The standard ML-estimated dielectric constant of NdLuO₃ (P3̄m1, No. 164) is 20.4.
The standard ML-estimated dielectric constant of SrH₄NClO₅ is 7.2.
The standard ML-estimated dielectric constant of Li₀.₇₅K₂.₂₅GaO₃ is 9.1.